ML-r2SCAN+rVV10 with HSE06 band edges gives K (110) on GaPO<sub>4</sub> (01−12) a Schottky barrier Φ<sub>n</sub> of 1.63 eV. ML-r2SCAN+rVV10 with HSE06 band edges predicts that Ir(111) on CaO(001) (rock salt structure) has a Schottky barrier Φ<sub>n</sub> of 3.26 eV.